Machine-learning estimates, not calculations

Calculations on P6/mmm HfB2(0001) on P-6m2 TaN(10-10) with surrogate r²SCAN+rVV10 yield a work of separation per unit area of 4.31 J/m^2.